Within ML-r2SCAN+rVV10, GeS3Si in Pc is found to have a heat of formation of -0.54 eV atom⁻¹. Within ML-DFT (PBEsol), B4C3Re2W3 in R3m is found to have a G of 249 GPa. SrAl2O4 in P21/c was studied in ML-r2SCAN meta-GGA, where its static εr equals 9.6. ScNiPt in Cmcm was studied in ML-r2SCAN meta-GGA, where its compression modulus equals 164 GPa. Pnma NiSi(001) on Fm-3m RbBr(100) was studied in ML-r2SCAN+rVV10 with HSE06 band edges (remark: this method failed a lab check), where its electron injection barrier equals 1.97 eV. Li2CaF4 in P4122 (temperature: 300) was studied in ML-r2SCAN+rVV10, where its isotopically pure average lattice thermal conductivity at room temperature (r2SCAN, BTE) equals 3.3 W/(m K). GeK4SnTe6 in P2_1/m was studied in ML-r2SCAN+rVV10, where its heat of formation equals -0.77 eV atom⁻¹. Within ML-r2SCAN meta-GGA, V(Ca) (q = 0) in Ag4Ca4F4O3S in R-3m (Ca-rich) is found to have an E_f of 8.13 eV.